Fe4Mo3O14 (space group #121) / ML-r2SCAN meta-GGA / formation energy -1.8 eV per atom